Estimates for ideal, clean interfaces

## AlF₃(101̄0)–Os(0001) interface
ML-predicted r2SCAN+rVV10 results
remark: this method failed a lab check: a work of adhesion's change between two substrates
work of separation: 0.3 J/m²

## TaON(100) (P2₁/c) covered by Pt₃Si(110) (C2/m)
ML-predicted r2SCAN+rVV10 results
remark: this method failed a lab check: work of separation
work of separation: 1.5 J/m²

## tetragonal zirconia-type ZrO₂(001)–Zr(0001) interface
ML-predicted r2SCAN+rVV10 results
remark: this method failed a lab check: a work of adhesion's change between two substrates
work of separation: 2.6 J/m²

## YCu₅(112̄1) (P6/mmm) covered by MnIr(101) (P4/mmm)
ML-predicted r2SCAN+rVV10 results
work of separation: 3.4 J/m²

## ScNbO₄(010) (P2/c) covered by ScBO₃(101̄1) (R3̄c)
ML-predicted r2SCAN+rVV10 results
work of separation: 1.3 J/m²

## Pnma Co2Si(101) on P-3m1 Ta2C(01-11)
ML-predicted r2SCAN+rVV10 results
work of separation: 4.8 J/m²

## Ir₃Ge₇(100) (Im3̄m) covered by Ni₃P(100) (I4̄)
ML-predicted r2SCAN+rVV10 results
work of separation: 3 J/m²

## R-3m MoB2(01-12) on P-6m2 TaN(10-10)
ML-predicted r2SCAN+rVV10 results
work of separation: 2.6 J/m²

## Tl(101̄0) (P6₃/mmc) covered by NbP(103) (I4₁md)
ML-predicted r2SCAN+rVV10 results
work of separation: 1.2 J/m²

## P-3m1 SiTe2(01-11) on P6/mmm NdGa2(10-12)
ML-predicted r2SCAN+rVV10 results
work of separation: 1.7 J/m²

## Fe₂B(101) (I4/mcm) covered by Ba₂Nb₅O₉(001) (P4/mmm)
ML-predicted r2SCAN+rVV10 results
work of separation: 2.3 J/m²

## GdAlO₃(100) (Pnma) covered by VTc(110) (Pm3̄m)
ML-predicted r2SCAN+rVV10 results
remark: this method failed a lab check: work of separation
work of separation: 2.3 J/m²